ML-DFT (r2SCAN) gives tetragonal Au2 Sn1 Y2 in No. 136 a minimum unscreened ħω_p over polarizations of 2.68 eV. ML-DFT (r2SCAN) gives rhombohedral Co9 Mn1 V1 W1 in No. 160 a minimum unscreened ħω_p over polarizations of 2.59 eV. ML-DFT (r2SCAN) predicts that hexagonal Ag1 As1 Mg1 in No. 189 has a minimum unscreened ħω_p over polarizations of 1.06 eV. ML-DFT (r2SCAN) gives SrCoMg in Imma a minimum unscreened ħω_p over polarizations of 2.44 eV. ML-DFT (r2SCAN) predicts that orthorhombic Al18 Mn1 Ni6 Ru15 in No. 71 has a minimum unscreened ħω_p over polarizations of 2.74 eV. ML-DFT (r2SCAN) gives orthorhombic Sb8 Y3 in No. 71 a minimum unscreened ħω_p over polarizations of 1.73 eV. ML-DFT (r2SCAN) predicts that monoclinic Gd2 Ge2 Pt1 in No. 12 has a minimum unscreened ħω_p over polarizations of 2.04 eV. ML-DFT (r2SCAN) gives tetragonal Co4 Mn1 Nb5 in No. 123 a minimum unscreened ħω_p over polarizations of 3.28 eV. ML-DFT (r2SCAN) gives Ba2PtCu in P21/m a minimum unscreened ħω_p over polarizations of 2.84 eV. ML-DFT (r2SCAN) predicts that Ni6Zn5Si in Immm has a minimum unscreened ħω_p over polarizations of 4.72 eV. ML-DFT (r2SCAN) predicts that hexagonal Ca1 Zn4 in No. 178 has a minimum unscreened ħω_p over polarizations of 4.88 eV. ML-DFT (r2SCAN) gives Fe2Pd9Zn in P4/mmm a minimum unscreened ħω_p over polarizations of 4.74 eV. ML-DFT (r2SCAN) gives orthorhombic S4 Sc6 Zn1 in No. 63 a minimum unscreened ħω_p over polarizations of 2.09 eV. ML-DFT (r2SCAN) predicts that Sr2AgAl3Sn4 in P-4m2 has a minimum unscreened ħω_p over polarizations of 1.49 eV. ML-DFT (r2SCAN) predicts that Pd3B in P6322 has a minimum unscreened ħω_p over polarizations of 5.06 eV. ML-r2SCAN+rVV10 gives Sc12Ge3Te6As2 in P2/m a minimum unscreened ħω_p over polarizations of 2.07 eV. ML-DFT (r2SCAN) gives tetragonal Fe2 Ir2 Y1 in No. 139 a minimum unscreened ħω_p over polarizations of 3.36 eV. ML-DFT (r2SCAN) gives trigonal Ag1 Al1 Ti2 in No. 147 a minimum unscreened ħω_p over polarizations of 2.51 eV. ML-DFT (r2SCAN) predicts that monoclinic Au8 In1 Zn4 in No. 12 has a minimum unscreened ħω_p over polarizations of 6.59 eV. ML-DFT (r2SCAN) gives orthorhombic Ag1 Mo4 N27 Ti25 in No. 47 a minimum unscreened ħω_p over polarizations of 2.42 eV. ML-DFT (r2SCAN) predicts that tetragonal In4 Pd3 Sr1 in No. 123 has a minimum unscreened ħω_p over polarizations of 4.73 eV. ML-DFT (r2SCAN) predicts that trigonal Nb1 Rh2 Zn2 Zr1 in No. 164 has a minimum unscreened ħω_p over polarizations of 4.10 eV. ML-DFT (r2SCAN) gives trigonal Pt7 Sn2 in No. 164 a minimum unscreened ħω_p over polarizations of 2.89 eV. ML-DFT (r2SCAN) gives La4Au5Ge2 in P2/m a minimum unscreened ħω_p over polarizations of 2.47 eV.